Learned estimates of DFT results for possibly hypothetical materials

ML-DFT (r2SCAN) predicts that HfZrCSe (P6̄m2, no. 187) has a mean sound speed of 3.93 km/s.
ML-DFT (r2SCAN) predicts that GdNi₂Ge₂ (I4/mmm, no. 139) has a mean sound speed of 2.82 km/s.